Estimates from a network trained on simulations (not first-principles results):

amorphous Si0.7Er0.3O1.13N0.48 on GaN | ML-r²SCAN with hybrid band edges (remark: a learned potential made the glass; this method failed a lab check; 4f levels left out) | conduction band offset E_c(Si0.7Er0.3O1.13N0.48) − E_c(GaN) 2.7 eV